Machine-learning estimates, not calculations

formula & theory & remark & work of separation [J/m²] \\
\hline
Pd3Sn (111)/molybdenum phosphide (0001) & surrogate r²SCAN+rVV10 & - & 3.91 \\
Ta3Al2C (100)/calcium peroxide (001) & surrogate r²SCAN+rVV10 & this method failed a lab check: work of separation & 6.91 \\
P4/mmm TaRu(101) on P42/mnm RuO2(110) & surrogate r²SCAN+rVV10 & - & 4.65 \\
yttrium sesquicarbide (100)/iron rhodium (100) & surrogate r²SCAN+rVV10 & - & 2.55 \\